Predictions of a model fitted to DFT for known or invented materials (not calculations)

Crystal & Symmetry & Method & Remark & Result \\
\hline
non-crystalline TiO2–Y2O3–HfO2 (61.3 mol% TiO2, 15.6 mol% Y2O3, 23.1 mol% HfO2) & - & ML-r2SCAN+rVV10 & a learned potential made the glass & average bond length 2.093 Å \\
InAs/In0.5625Al0.4375As0.1875Sb0.8125 heterojunction on a (001) InAs0.8125Sb0.1875 substrate & - & ML-HSE06 + SOC & - & estimated Eg(InAs) 0.214 eV \\
tetragonal FePt(001) on top of cubic NbRuSb(100) & - & ML-r2SCAN+rVV10 with HSE06 band edges & this method failed a lab check & hole Schottky barrier 0.67 eV \\
non-crystalline C73H27 (density 1.895 g/cm³) & - & ML-r2SCAN+rVV10 & a learned potential made the glass; the potential biases the coordination & average coordination number 3.2 \\
tetragonal AgSbIr2Pt6Rh6 & P4/mmm & ML-r²SCAN & - & luminous transmittance of a 10 nm thick film 14.3 % \\
trigonal TaNbCIn2 & P3m1 & ML-r2SCAN+rVV10 & - & cohesive energy Ec including the spin-orbit interaction 5.78 eV atom⁻¹ \\
trigonal BaTlGa & P3m1 & ML-r²SCAN & - & small-sphere absorption in water over the 400–700 nm range 15.0 μm²/μm³ \\
tetragonal Sc2MoO6 & P4_2/mnm & ML-r²SCAN & - & vibrational Helmholtz free energy at 298 K 46 meV/atom \\
Ca2GaSn & Pbcn & ML-r²SCAN & - & αs (opaque sample) 52.1 % \\
CdAl2SnN4 & Pc & ML-HSE06 & - & Δn 0.048 \\
triclinic Sr2FeTeO6 & P1 & ML-r2SCAN+U & - & vibrational Helmholtz free energy at 50 K 57.2 meV/atom \\
cubic Pt3Al15Ge4 & Im-3m & ML-r²SCAN & - & Im ε_inter at ħω = 1.5 eV 27.6 \\
Hf5Pd9Si7 & Fmmm & ML-r²SCAN & - & reflectance at 450 nm 47.9 % \\
monoclinic KBO2 & C2/c & ML-r2SCAN + SOC & - & spin-splitting coefficient α for conduction electrons 0.0000 eV Å \\
orthorhombic Cs9Ba6Zn5Ni3Pd2 & Cmcm & ML-r2SCAN+rVV10 & - & AU 0.66 \\
non-crystalline Ba47Ge26Sb27 (at.%) & - & ML-r2SCAN+rVV10 & a learned potential made the glass & average coordination number 6.8 \\